| Formula | Space group | System | Method | Remark | Result |
|---|---|---|---|---|---|
| amorphous Al58Si42 oxide | - | - | ML-DFT-r2SCAN | a learned potential made the glass | formation energy -3.0 eV per atom |
| BaSn2TeO2 | P-3m1 | - | ML-DFT-r2SCAN | - | electronic part of the relative permittivity at the r²SCAN level 9 |
| junction between In0.3125Al0.6875As0.6875Sb0.3125 and InP grown on InP(001) | - | - | ML-HSE06 + spin-orbit coupling | this method failed a lab check | band offset VBM(In0.3125Al0.6875As0.6875Sb0.3125) − VBM(InP) 0.5 eV |
| Sr2Al6O11 | P213 | - | ML-DFT-r2SCAN | - | κ_L (avg., isotopically pure, 300 K, r2SCAN-BTE) 2.2 W m-1 K-1 |
| Ga2Se2(TeSe3) | P-1 | - | ML-DFT-r2SCAN | - | formation enthalpy -0.4 eV per atom |
| amorphous SiMgOxNy (Si:Mg = 53:47, O:N = 78:22) | - | - | ML-r2SCAN+rVV10 | a learned potential made the glass | formation energy -2.6 eV per atom |
| amorphous Si0.45La0.26Al0.21Y0.08O1.725 | - | - | an ML model of a learned potential | - | ρ_mass 3.8 g/cm3 |
| junction between β-Ga0.75Al1.25O3 and β-In0.5Al1.5O3 grown on β-Al1.25In0.5Ga0.25O3(−201) | - | - | an ML model of a dielectric-dependent hybrid + spin-orbit coupling | this method failed a lab check | band offset CBM(β-Al1.5In0.5O3) − CBM(β-Al1.25Ga0.75O3) 0.0 eV |
| a-(SiO₂)₀.₈₇(La₂O₃)₀.₀₇₉(Y₂O₃)₀.₀₅₁ | - | - | ML-DFT-r2SCAN | a learned potential made the glass | predicted E_g including tail states 4.6 eV |
| Ca2Sn3O8 | R-3m | (01-12) facet | ML-r2SCAN+rVV10 | - | E_surf 1.3 J m-2 |
| Y3RuSb6 | Pmmn | - | ML-r2SCAN+rVV10 | - | shear modulus 40 GPa |
| Rb4HI2Cl | P2/m | - | ML-DFT-HSE06 | - | optical dielectric constant 2.6 |
| Zr3Ta/amorphous HfO2 stack | - | - | ML-DFT-r2SCAN | a learned potential made the glass; this method failed a lab check | effective work function (EWF) 3.5 eV |
| ordered Ti2Si3Se0.5S0.5 | Amm2 | - | ML-DFT-r2SCAN | - | formation enthalpy -0.8 eV per atom |
| YSc | C2 | (100) surface | an ML model of the study of adsorption in HSE06 (starting from r2SCAN's structures) | - | E_ads of CO (HSE06) -3.6 eV |
| Sc12O23 | P1 | - | ML-DFT-HSE06 | - | predicted E_g 5.0 eV |
| Ca10H8F5O4W | P-1 | - | ML-r2SCAN+rVV10 | - | predicted E_g 0.7 eV |
| BaSO4 (001) (baryte structure)/Ni (111) interface | - | - | ML-r2SCAN+rVV10 | this method failed a lab check | interfacial work of separation 0.6 J m-2 |
| Na2LiSb | Cmcm | - | ML-r2SCAN+rVV10, without spin-orbit coupling, averaged at 300 K, over all directions | - | mean hole effective mass m_h* 0.6 m₀ |
| PbWO4 (101) (scheelite structure)/Sn (100) interface | - | - | ML-r2SCAN+rVV10 with HSE06 band edges | - | n-SBH 1.9 eV |
| amorphous Ge0.19As0.42Te0.39 | - | - | ML-r2SCAN+D3 | a learned potential made the glass | formation energy 0.1 eV per atom |
| amorphous B0.8Sr0.2O1.4/GaN interface | - | - | ML-r2SCAN with hybrid band edges | a learned potential made the glass; this method failed a lab check | band offset CBM(B0.8Sr0.2O1.4) − CBM(GaN) 3.5 eV |
| Sr2V3KP6O22 | P-1 | - | ML-DFT-HSE06 | - | predicted E_g 3.1 eV |
| Ti2N on 4H-SiC (0001) | - | - | ML-r2SCAN with HSE06 band edges | this method failed a lab check | n-SBH 1.3 eV |
| RuSi3 | C2/m | (10-1) facet | ML-DFT-r2SCAN | - | work function φ 4.8 eV |
| hexagonal CdS (10-10)/tetragonal BiOF (001) junction | - | - | ML-r2SCAN+rVV10 with HSE06 band edges | - | band offset VBM(CdS) − VBM(BiOF) 1.6 eV |
| junction between SrGe0.25Hf0.75O3 and PbHf0.25Zr0.75O3 grown on Ba0.5Pb0.5Hf0.25Sn0.75O3(001) | - | - | an ML model of a dielectric-dependent hybrid + spin-orbit coupling | this method failed a lab check | band offset VBM(SrHf0.75Ge0.25O3) − VBM(PbZr0.75Hf0.25O3) -1.2 eV |
| Cr | Pm-3n | dilute Si solute | ML-DFT-r2SCAN | - | ΔH_sol (elemental solute reference) -0.6 eV |
| CaGa2Ge2O8 | P21/c | Co on Ge's site, in the growth that favours it most | ML-r2SCAN with HSE06 band edges | further charges may be stable | ΔH_f (E_F = E_VBM + E_g/2) 1.6 eV |
| junction between Ge0.875Si0.125 and Ge0.21875Si0.78125 grown on Ge(001) | - | - | ML-HSE06 + spin-orbit coupling | this method failed a lab check | band offset CBM(Si0.78125Ge0.21875) − CBM(Si0.125Ge0.875) -0.6 eV |
| NbWB2 | Amm2 | (010) facet | ML-DFT-r2SCAN | - | E_surf 3.4 J m-2 |
| K2Rb2In2Te5 | P1 | - | ML-r2SCAN+rVV10 | - | electron effective mass m* 0.5 m₀ |